Estimates, from a fitted model

For each compound: ML-estimated ε_0; ML-estimated thermal conductivity k [W/(cm K)]; ML-estimated atomic volume Ω [Å³]
Sr2ZrH8O8 | 11 0.0126 9.86
Tl6CdTe3Se | 38 0.00294 31.1
Sr2ZnTi2O7 | 44 0.0191 12.30
Mn4PrAs3O10 | 13 0.0178 13.70
Cs3Cr3As4O16 | 7.7 0.0232 15.70
Y2MnBaO6 | 19 0.0197 13.19
HfTiV2O9 | 18 0.0345 14.80
LiVCaO4 | 9 0.0392 12.78
LiTa0.8Nb0.2In0.01O3 | 43 0.0329 10.62
Ba0.67Ge0.33S | 14 0.0092 28.4
KNa3H18W2O17 (P63/m) | 5.9 0.0108 10.44
In0.99Ga0.01HO2 | 13 0.051 9.93
CaHf4Ni3O12 | 23 0.0292 11.10
TlNiF3 (Pnma) | 11 0.0209 13.84
CaRe2O8 | 5.9 0.0247 16.53
PbSn0.4Ti0.6O3 | 702 0.0207 13.14
Zn5B3BrO9 | 7.1 0.0316 12.38
Cd2MgMoO6 | 20 0.0248 11.80
CsGe4H2N3O | 10 0.0204 16.87
Si0.05Ge0.95TePbO6 | 21 0.0342 13.46
NiMoH2O5 | 7.3 0.0270 10.79
CaHfCdSnO6 | 18 0.0296 12.58
Rb3Bi2F9 | 13 0.0075 18.24
KTi1.3W0.7O6 (Fd-3m) | 27 0.0171 14.19
Tl9ZnB3Se10 | 22 0.00412 26.9
Rb3Mg2P2Cl3O16 | 5.6 0.0122 14.88
S2SbF (Pm-3m) | 27 0.0172 22.2
KNaPrNbO5 | 17 0.0145 15.25
BiP2H4BrO7 | 11 0.0119 12.99
Ca4TbBi3O10 | 20 0.0129 15.85
La2O2CN2 (P-3m1) | 14 0.0442 16.21
Sr4ErO10N3 | 10 0.0125 14.57